Surrogate-model predictions

With ML-estimated HSE06, we obtain for Ga substituting for O beside C substituting for O in theta-Al2O3 (space group C2/m) a binding energy (positive if they attract) (C_O(0) + Ga_O(+1) → C_O–Ga_O(+1)) of 3.03 eV.
Calculations on As occupying one O site as a nearest neighbour of substitutional S on the O site in Si2N2O (space group Cmc21) with ML-predicted HSE06 yield an association energy for As_O(+2) + S_O(+1) → As_O–S_O(+3) of 0.32 eV.
With surrogate HSE06, we obtain for the nearest-neighbour configuration of a single Nb atom replacing In and Ga at a site normally held by In in c-In2O3 a binding energy of the neutral pair of 0.12 eV.
With estimated HSE06, we obtain for the Zr-on-Si substitution and Ga at a site normally held by Hf side by side in HfSiO4 (space group I41/amd) an association energy for Ga_Hf(+1) + Zr_Si(0) → Ga_Hf–Zr_Si(+1) of 0.86 eV.
With ML-estimated HSE06, we obtain for the Si-on-O substitution as a nearest neighbour of Si occupying one O site in alpha-SnO (space group P4/nmm) a binding energy associated with Si_O(0) + Si_O(0) → Si_O–Si_O(0) of 1.28 eV.
With estimated HSE06, we obtain for a Ba_Ge substitution paired with substitutional Sb on the Ge sublattice in diamond-cubic Ge (space group Fd-3m) a fixed-charge binding energy for Ba_Ge(0) + Sb_Ge(+1) → Ba_Ge–Sb_Ge(+1) of 0.5 eV.
With estimated HSE06, we obtain for a complex of Ca replacing a Hf atom and a P atom occupying a Hf site in Hf0.5Zr0.5O2 in hafnia's polar orthorhombic form, with Hf and Zr in alternate (001) planes (remark: shallow levels aren't counted) a +1/-1 ionization level above the VBM of 1.22 eV.
With ML-predicted HSE06, we obtain for a single Na atom replacing In immediately neighbouring the Nb-on-In substitution in zinc-blende InP (space group F-43m) (remark: shallow levels aren't counted) a 0/-1 ionization level above the VBM of 1.3 eV.